Ti5RhFe6 (space group No. 65) by ML-DFT (r2SCAN) -> density ρ 7.10 g/cm³
Ti6NbRh5 (space group No. 71) by ML-DFT (r2SCAN) -> density ρ 8.31 g/cm³
MgSc20In6Cu3Ag3 (space group No. 166) by ML-DFT (r2SCAN) -> density ρ 4.92 g/cm³
InFeF3 (space group No. 12) by ML-r2SCAN+U+rVV10 -> density ρ 4.90 g/cm³
NdRhIn2 (space group No. 63) by ML-r2SCAN+rVV10 -> density ρ 9.02 g/cm³
Ba3MnO4 (space group No. 9) by ML-DFT (r2SCAN) -> density ρ 5.72 g/cm³
AgTiSi2O7 (space group C2) by ML-DFT (r2SCAN) -> density ρ 4.27 g/cm³
CoNi4Ga (space group No. 216) by ML-DFT (r2SCAN) -> density ρ 9.01 g/cm³
RbPd2In9 (space group P6/mmm) by ML-DFT (r2SCAN) -> density ρ 7.02 g/cm³
Na2LaMgGa2Sn3 (space group P4mm) by ML-DFT (r2SCAN) -> density ρ 4.98 g/cm³
Pt2MnAu3Sb3 (space group No. 14) by ML-DFT (r2SCAN) -> density ρ 12.9 g/cm³
Cd3PI3 (space group No. 6) by ML-r2SCAN+rVV10 -> density ρ 5.04 g/cm³